Machine-learning estimates, not calculations

| crystal | functional | remark | work of separation [J/m²] |
|---|---|---|---|
| BiO2 (100) covered by monoclinic HfZrO4 (10-2) [ferroelectric hafnia (210)] | estimated r²SCAN+rVV10 | - | 1.19 |
| Na3AgO2 (011) covered by AgTcO4 (101) | estimated r²SCAN+rVV10 | - | 0.94 |
| Fm-3m Rh2P(111) on Pm-3m ThRh3(110) | estimated r²SCAN+rVV10 | - | 3.3 |
| CuGaS2 (101) covered by Ga2Se3 (010) | estimated r²SCAN+rVV10 | - | 0.45 |
| I4/mmm Mn2Au(103) on P-3m1 SrZn2As2(10-11) | estimated r²SCAN+rVV10 | this method failed a lab check: work of separation | 1.28 |
| Pm-3m Fe4N(100) on Cmcm InPO4(011) | estimated r²SCAN+rVV10 | this method failed a lab check: work of separation | 2.27 |
| I4/mcm Ta2Ni(110) on P63/mmc CuS(0001) | estimated r²SCAN+rVV10 | - | 4.4 |
| Ge (100) covered by LaSF (001) | estimated r²SCAN+rVV10 | - | 0.97 |
| PdCu3 (110) covered by CoSi (110) | estimated r²SCAN+rVV10 | - | 3.38 |
| Li(110) on NbSi2(11−21) (C40 structure) | estimated r²SCAN+rVV10 | this method has passed no lab check, and failed one on pairs that react | 2.16 |
| Pm-3m CuAu3(110) on P63/mmc VP(10-10) | estimated r²SCAN+rVV10 | - | 2.13 |
| Fm-3m Au(111) on Fd-3m MgIn2S4(100) | estimated r²SCAN+rVV10 | this method failed a lab check: work of separation | 0.86 |
| SrTl (100) covered by NiSb (10-10) | estimated r²SCAN+rVV10 | - | 1.83 |
| Li (110) on LiF (001) (rock salt structure) | estimated r²SCAN+rVV10 | this method failed a lab check: a work of adhesion's change between two substrates | 0.37 |
| P3121 GeO2(10-11) on Pnma Sr3GeO(010) | estimated r²SCAN+rVV10 | - | 2.81 |
| Rb2PtCl6 (110) covered by PrMg (110) | estimated r²SCAN+rVV10 | this method failed a lab check: work of separation | 1.92 |
| AgScSe2 (10-12) covered by MnIr (110) | estimated r²SCAN+rVV10 | this method failed a lab check: work of separation | 2.09 |
| Pm-3n V3Ge(110) on F-43m BeTe(110) | estimated r²SCAN+rVV10 | this method failed a lab check: work of separation | 2.42 |
| InGaP2 (112) [zincblende (110)] covered by ScAlO3 (100) | estimated r²SCAN+rVV10 | - | 0.56 |
| Na2O (110) covered by RuB2 (110) | estimated r²SCAN+rVV10 | this method failed a lab check: work of separation | 2.48 |
| BaZnOS (110) covered by FePt (100) | estimated r²SCAN+rVV10 | this method failed a lab check: work of separation | 1.87 |
| MgCl2 (0001) covered by BaAg2 (011) | estimated r²SCAN+rVV10 | this method failed a lab check: work of separation | 0.37 |
| hexagonal Co (10-11) covered by bcc W (110) | estimated r²SCAN+rVV10 | - | 5.38 |
| Cs (100) covered by MnIr (101) | estimated r²SCAN+rVV10 | - | 1.05 |